MnAgHF6 [No. 1] was studied in ML-r²SCAN+U, where its density equals 4.11 g/cm³.
TmTi2Pd9 intermetallic [No. 123] was studied in ML-r²SCAN, where its density equals 11.0 g/cm³.
Ti3CoH (titanium cobalt hydride) [No. 221] was studied in ML-r²SCAN, where its density equals 5.43 g/cm³.
Within ML-r²SCAN, ZrRh2Al5 [I4/mmm] is found to have a density of 5.83 g/cm³.
Within ML-r²SCAN+U, Sr2SOsO6 [No. 164] is found to have a density of 6.17 g/cm³.
Within ML-r²SCAN+rVV10, InBa2AgO2S2 [No. 8] is found to have a density of 5.48 g/cm³.
Within ML-r²SCAN, Ra6MgO8 (radium magnesium oxide) [No. 225] is found to have a density of 7.79 g/cm³.
Within ML-r²SCAN, Sc4AgAl intermetallic [No. 12] is found to have a density of 4.01 g/cm³.
SrLu2ZrS6 (strontium lutetium zirconium sulfide) [No. 12] was studied in ML-r²SCAN+rVV10, where its density equals 4.70 g/cm³.
Within ML-r²SCAN, PbCaMoO6 (lead calcium molybdenum oxide) [No. 160] is found to have a density of 5.99 g/cm³.
Within ML-r²SCAN, Li2CeB6C6 [I-42m] is found to have a density of 3.50 g/cm³.
Within ML-HSEsol, Ag8InGa7Te8O8 [P1] is found to have a density of 6.31 g/cm³.